Calculated results with some random noise added

approximate HSE predicts that Al on Si's site next to C on Si's site in 3C-SiC (space group F-43m) (remark: Al_Si(0) may not be converged) has a binding energy of the complex for Al(Si)⁰ + C(Si)⁰ + h⁺ -> (Al(Si)-C(Si))⁺ (energy cost of separating the pair) of 0.14 eV.
approximate HSE gives the complex formed by N at an interstitial site and Hf-site Sn in monoclinic HfO2 (space group P21/c, no. 14) (remark: N_i can rearrange into a lower defect) a binding energy of the complex for Sn(Hf)⁰ + N(i)⁻ -> (Sn(Hf)-N(i))⁻ (energy cost of separating the pair) of 0.68 eV.
approximate HSE predicts that C on N's site next to interstitial F in wurtzite GaN (space group P63mc) (remark: C_N–F_i can rearrange into a lower defect; F_i can rearrange into a lower defect) has a binding energy of the complex for C(N)⁰ + F(i)⁰ -> (C(N)-F(i))⁰ (energy cost of separating the pair) of 2.39 eV.